{"compound": "Ba2CuWO6", "space_group": "Fm-3m", "system": "Ta incorporated on the W sublattice", "method": "ML-hybrid DFT (HSE06)", "remark": "further charges may be stable", "ε(+/0) − E_v [eV]": 0.37}
{"compound": "CsAg5Te3", "space_group": "P4_2/mnm", "system": "Sr incorporated on the Ag sublattice", "method": "ML-r2SCAN+rVV10 with HSE06 band edges", "remark": "further charges may be stable", "ε(+/0) − E_v [eV]": 0.48}
{"compound": "Sr2BiSbO6", "space_group": "R-3", "system": "Bi antisite on the Sr site", "method": "ML-r2SCAN with HSE06 band edges", "remark": "further charges may be stable", "ε(+/0) − E_v [eV]": 2.34}
{"compound": "phase II cesium nitrate", "system": "Cl incorporated on the O sublattice", "method": "ML-r2SCAN with HSE06 band edges", "remark": "further charges may be stable", "ε(+/0) − E_v [eV]": 1.86}
{"compound": "AgCd2TlS4", "space_group": "I-42m", "system": "Tl antisite on the Cd site", "method": "ML-r2SCAN+rVV10 with HSE06 band edges", "remark": "further charges may be stable", "ε(+/0) − E_v [eV]": 1.21}
{"compound": "KAc5SF14", "space_group": "P1", "system": "F vacancy", "method": "ML-r2SCAN with HSE06 band edges", "remark": "further charges may be stable", "ε(+/0) − E_v [eV]": 4.13}
{"compound": "CuAlS2", "space_group": "I-42d", "system": "Mg on Cu's site", "method": "ML-r2SCAN with HSE06 band edges", "remark": "further charges may be stable", "ε(+/0) − E_v [eV]": 2.93}
{"compound": "Cu2InGaO4", "space_group": "P-3m1", "system": "Mg on Cu's site", "method": "ML-r2SCAN with HSE06 band edges", "remark": "further charges may be stable", "ε(+/0) − E_v [eV]": 1.79}
{"compound": "iron tetraphosphide", "space_group": "P2_1/c", "system": "Ge incorporated on the P sublattice", "method": "ML-DD-RSH-CAM", "remark": "further charges may be stable", "ε(+/0) − E_v [eV]": 0.39}
{"compound": "Nd2O3", "space_group": "Ia-3", "system": "Mg on Nd's site", "method": "ML-r2SCAN with HSE06 band edges", "remark": "further charges may be stable; 4f levels left out", "ε(+/0) − E_v [eV]": 1.01}
{"compound": "magnesium indium telluride", "space_group": "P-42m", "system": "F incorporated on the Te sublattice", "method": "ML-hybrid DFT (HSE06)", "remark": "further charges may be stable", "ε(+/0) − E_v [eV]": 0.98}
{"compound": "Mg3WN4", "space_group": "Pmn2_1", "system": "vanadium incorporated on the Mg sublattice", "method": "ML-DD-RSH-CAM", "remark": "further charges may be stable", "ε(+/0) − E_v [eV]": 3.35}
{"compound": "SnCdO2", "space_group": "P-4m2", "system": "O antisite on the Cd site", "method": "ML-hybrid DFT (HSE06)", "remark": "further charges may be stable", "ε(+/0) − E_v [eV]": 0.27}
{"compound": "Zn2PbO4", "space_group": "P4_122", "system": "Zn self-interstitial", "method": "ML-r2SCAN with HSE06 band edges", "remark": "further charges may be stable", "ε(+/0) − E_v [eV]": 1.95}
{"compound": "magnesium metasilicate", "space_group": "R-3", "system": "Al incorporated on the Mg sublattice", "method": "ML-hybrid DFT (HSE06)", "remark": "further charges may be stable", "ε(+/0) − E_v [eV]": 7.52}
{"compound": "zinc sulphide", "space_group": "Fm-3m", "system": "In incorporated on the Zn sublattice", "method": "ML-hybrid DFT (HSE06)", "remark": "further charges may be stable", "ε(+/0) − E_v [eV]": 1.41}
{"compound": "barium antimonate", "space_group": "P-31m", "system": "Te incorporated on the Sb sublattice", "method": "ML-hybrid DFT (HSE06)", "remark": "further charges may be stable", "ε(+/0) − E_v [eV]": 3.87}
{"compound": "Ca5In2As6", "space_group": "Pbam", "system": "As vacancy", "method": "ML-r2SCAN+rVV10 with HSE06 band edges", "remark": "further charges may be stable", "ε(+/0) − E_v [eV]": 0.44}
{"compound": "CsBeNbSe4", "space_group": "I-4", "system": "Ba on Cs's site", "method": "ML-hybrid DFT (HSE06)", "remark": "further charges may be stable", "ε(+/0) − E_v [eV]": 1.86}
{"compound": "Mg2HgO3", "space_group": "C2", "system": "Al incorporated on the Mg sublattice", "method": "ML-DD-RSH-CAM", "remark": "further charges may be stable", "ε(+/0) − E_v [eV]": 3.94}
{"compound": "ZnPN2", "space_group": "I-42d", "system": "Al incorporated on the Zn sublattice", "method": "ML-r2SCAN with HSE06 band edges", "remark": "further charges may be stable", "ε(+/0) − E_v [eV]": 3.56}
{"compound": "Sr6CaZr(BO3)6", "space_group": "R-3", "system": "Y on Ca's site", "method": "ML-hybrid DFT (HSE06)", "remark": "further charges may be stable", "ε(+/0) − E_v [eV]": 4.88}
{"compound": "titanium dioxide", "space_group": "P6_3/mmc", "system": "Nb incorporated on the Ti sublattice", "method": "ML-hybrid DFT (HSE06)", "remark": "further charges may be stable", "ε(+/0) − E_v [eV]": 3.36}
{"compound": "copper niobium sulfide", "space_group": "P-43m", "system": "Dy incorporated on the Cu sublattice", "method": "ML-hybrid DFT (HSE06)", "remark": "further charges may be stable; 4f levels left out", "ε(+/0) − E_v [eV]": 1.86}